# Surrogate-model predictions for known or invented materials

1. Nb3Al in Cmcm: ML-DFT-r2SCAN ω$_{p}$ 3.24 eV
2. UCu4Al8 in I4/mmm: ML-DFT-r2SCAN ω$_{p}$ 3.26 eV
3. MgSc2Nb16W8 in P6/mmm: ML-DFT-r2SCAN ω$_{p}$ 3.24 eV
4. cubic LiBa$_{2}$IrO$_{6}$ (lithium barium iridium oxide) in Fm-3m, #225: ML-DFT-r2SCAN ω$_{p}$ 1.34 eV
5. orthorhombic Ca$_{2}$Pd$_{5}$Ga$_{5}$ intermetallic in Pmmm, #47: ML-DFT-r2SCAN ω$_{p}$ 4.99 eV
6. tetragonal Cu$_{8}$Bi intermetallic in I4/mmm, #139: ML-DFT-r2SCAN ω$_{p}$ 6.07 eV
7. orthorhombic Ce$_{2}$TiCo$_{7}$GeB$_{4}$ in Pnma, #62: ML-DFT-r2SCAN ω$_{p}$ 1.67 eV
8. Au3In9W2 in P312: ML-DFT-r2SCAN ω$_{p}$ 3.29 eV
9. Li2NiAsP2Ir2 in P21/c: ML-DFT-r2SCAN ω$_{p}$ 3.37 eV
10. rhombohedral La$_{2}$SrZn$_{16}$ intermetallic in R3m, #160: ML-DFT-r2SCAN ω$_{p}$ 3.51 eV
11. rhombohedral Li$_{2}$Ni$_{3}$Sb$_{2}$ (lithium nickel antimonide) in R3m, #160: ML-DFT-r2SCAN ω$_{p}$ 4.98 eV
12. rhombohedral Mn$_{3}$CoIr$_{24}$ intermetallic in R-3m, #166: ML-DFT-r2SCAN ω$_{p}$ 4.89 eV
13. PtRhO2 in P63/mmc: ML-DFT-r2SCAN ω$_{p}$ 4.40 eV
14. hexagonal Mg$_{10}$Mn$_{7}$In$_{11}$Pd$_{7}$Au$_{7}$ in P6$_{3}$mc, #186: ML-DFT-r2SCAN ω$_{p}$ 3.22 eV
15. CoPdSn4 in P4/mmm: ML-DFT-r2SCAN ω$_{p}$ 4.86 eV
16. rhombohedral BaIrPt$_{2}$Na$_{4}$ intermetallic in R-3m, #166: ML-DFT-r2SCAN ω$_{p}$ 2.91 eV